Calculated results with some random noise added

[approximate r2SCAN] Ta (Im-3m), Cu migration by the vacancy mechanism, bcc, on Ta's site, paired with a vacancy of Ta: migration barrier (in all three dimensions) = 0.87 eV
[approximate HSE06] hafnon, HfSiO4, Al atom occupying a Si site next to an Al atom occupying a Si site (remark: the host may rearrange around Al_Si–Al_Si(+1)): fixed-charge binding energy for Al_Si(0) + Al_Si(+1) → Al_Si–Al_Si(+1) = 1.56 eV
[approximate HSE06] zinc-blende GaSb, Ga on Sb's site next to Ga on Sb's site (remark: Ga_Sb(0) may not be converged): E_B (neutral) = 0.23 eV
[approximate HSE06] InGaZnO4 (P2/m), complex of W at a site normally held by In and Mg at a site normally held by Zn at nearest-neighbour separation, an ordered alloy (remark: Mg_Zn–W_In(+3) may not be converged): position of the +3/+2 level above the VBM = 2.3 eV
[approximate HSE06] rutile GeO2, Al substituting for Ge with one Ga atom in place of a host Ge atom as its nearest neighbour: equilibrium binding energy at the conduction band's bottom = -0.6 eV
[approximate HSE06] wurtzite AlN (P63mc), nearest-neighbour pair of substitutional O on the N site and one Ti atom in place of a host Al atom: fixed-charge binding energy for O_N(+1) + Ti_Al(0) → O_N–Ti_Al(+1) = -0.32 eV
[approximate HSE06] zinc-blende CdTe, Ag on the Cd site next to a Cl atom occupying a Te site: binding energy, neutral complex from neutral partners = 2.48 eV
[approximate HSE06] 4H-SiC, Al_Si-Mg_Si pair: -1/-2 level relative to the VBM = 0.97 eV
[approximate HSE06] HfZrO4 (Pc), single C atom replacing O with a single Al atom replacing Hf as its nearest neighbour, an ordered alloy (remark: the host may rearrange around C_O(+4)): reaction energy gain for Al_Hf(-1) + C_O(+4) → Al_Hf–C_O(+3) = 2.81 eV
[approximate HSE06] monoclinic HfO2, Si_Hf-Ti_Hf complex: binding energy (attraction positive) for Si_Hf(0) + Ti_Hf(0) → Si_Hf–Ti_Hf(0) = 0.4 eV
[approximate HSE06] bixbyite In2O3, Si on In's site next to Zr on In's site: neutral binding energy = 0.29 eV
[approximate HSE06] α-quartz SiO2, C_O-Li_i pair (remark: C_O–Li_i(+1) is lower with its parts further apart): transition level for +1/0 relative to the VBM = 3.1 eV
[approximate HSE06] beta-Ga2O3, lithium on the gallium site: thermodynamic +1/0 level above the valence band = 0.79 eV
[approximate r2SCAN] TiN, Mn_Ti + V_Ti complex, rock-salt: rate-limiting migration barrier (in all three dimensions) = 3.26 eV
[approximate HSE06] hexagonal La2O3 (P-3m1), Al on La's site next to interstitial H: binding energy (positive if they attract) (Al_La(0) + H_i(+1) → Al_La–H_i(+1)) = 0.85 eV
[approximate HSE06] monoclinic ZrO2, Ca on Zr's site next to Ca on Zr's site (remark: the host may rearrange around Ca_Zr–Ca_Zr(-1); the host may rearrange around Ca_Zr(0)): binding energy (attraction positive) for Ca_Zr(-1) + Ca_Zr(0) → Ca_Zr–Ca_Zr(-1) = 1.4 eV
[approximate HSE06] β-Si3N4, B substituting for Si in the first coordination shell of Ge on the Si sublattice (remark: some electrons of B_Si–Ge_Si(-3) may be the host's own): pair binding energy (B_Si(-1) + Ge_Si(-2) → B_Si–Ge_Si(-3)) = -0.95 eV
[approximate HSE06] diamond cubic Si (Fd-3m), substitutional In on the Si site in the first coordination shell of the Si vacancy: stabilization energy of the pair in In_Si(-1) + v_Si(0) → In_Si–v_Si(-1) = 1.87 eV
[approximate HSE06] zinc-blende GaAs, gallium vacancy next to interstitial hydrogen (remark: v_Ga–H_i can rearrange into a lower defect; v_Ga can rearrange into a lower defect): binding energy of the -2 complex = 1.73 eV
[approximate HSE06] h-BN, Al occupying one B site in the first coordination shell of the O-on-N substitution: transition level above valence band (+1/0) = 4.04 eV
[approximate r²SCAN] rhombohedral YOF (R3̄m, rhombohedral), vanadium diffusing interstitially, q = +2, unpaired electrons: 3 (remark: r2SCAN's barrier changed by +0.32 eV from the smaller supercell to the larger, so it may not be converged in the cell's size; In r2SCAN the search met a form with two or more host atoms on other elements' sites, 3.3 eV under the path's top): migration barrier (in all three dimensions) = 3.73 eV
[approximate r2SCAN] BAs (F-43m), migration of interstitial Ca, zinc-blende, charge +2: diffusion barrier (in all three dimensions) = 2.4 eV
[approximate r2SCAN] rutile SnO2, mobile interstitial Mn [+2], unpaired electrons: 5: migration enthalpy (along [0 0 1]) = 0.43 eV
[approximate HSE06] Al2O3 (R-3c), 0 state of interstitially diffusing Si, corundum: long-range migration barrier (within the (0 0 1) plane) = 2.32 eV